| crystal | symmetry | method | ρλ figure of merit along the worst transport axis [×10⁻¹⁶ Ω m²] |
|---|---|---|---|
| Sc-Zn-In compound Sc6Zn5In | Immm, #71 | ML-r2SCAN | 16.4 |
| Cu2As (copper arsenide) | P-62m, #189 | ML-r2SCAN | 15.6 |
| YCu2Pt | Cmcm | ML-r2SCAN | 23.4 |
| Ca-Ta-Mo-Pd compound Ca2Ta3Mo2Pd12 | P-62m, #189 | ML-r2SCAN | 31.0 |